Surrogate-model predictions

Calculations on P4/mmm FePd(101) on P6222 NbSi2(0001) with estimated r²SCAN+rVV10 yield a work of separation (WoS) of 3.81 J/m^2.

With estimated r²SCAN+rVV10, we obtain for Mo(110) on YB6(111) (calcium hexaboride structure) (remark: this method has passed no lab check, and failed one on pairs that react) an interfacial cleavage energy of 3.63 J/m^2.

With estimated r²SCAN+rVV10, we obtain for P63/mmc Zr3Al3C5(0001) on P-3m1 Ta2C(01-11) a work of separation (WoS) of 2.9 J/m^2.

Calculations on tetragonal TiAl(001)/monoclinic TiO(001) with estimated r²SCAN+rVV10 yield a work of separation (WoS) of 3 J/m^2.

With estimated r²SCAN+rVV10, we obtain for Fd-3m LaNi2(111) on I4/mmm TaNi2(112) a work of separation (WoS) of 3.44 J/m^2.

Calculations on C2/m TiO(20-1) on R-3m Bi2Te3(0001) with estimated r²SCAN+rVV10 (remark: this method failed a lab check: work of separation) yield a work of separation (WoS) of 1.29 J/m^2.

Calculations on fluorite-type PrH2(110)/bcc Ta(100) with estimated r²SCAN+rVV10 yield a work of separation (WoS) of 2.36 J/m^2.

Calculations on I-4 Ni3P(110) on Im-3m Na(110) with estimated r²SCAN+rVV10 yield a work of separation (WoS) of 1.44 J/m^2.

Calculations on tetragonal FePd(101)/rhombohedral Bi(0001) with estimated r²SCAN+rVV10 yield a work of separation (WoS) of 1.32 J/m^2.

Calculations on Ce(111)/B-terminated ReB2(0001) (rhenium diboride structure) with estimated r²SCAN+rVV10 (remark: this method has passed no lab check, and failed one on pairs that react) yield an interfacial cleavage energy of 3.74 J/m^2.

With estimated r²SCAN+rVV10, we obtain for R-3c LaAlO3(11-20) on Fd-3m MgSc2S4(110) a work of separation (WoS) of 1.47 J/m^2.

Calculations on cubic Mo3Si(100)/tetragonal TiSb2(110) with estimated r²SCAN+rVV10 yield a work of separation (WoS) of 2.97 J/m^2.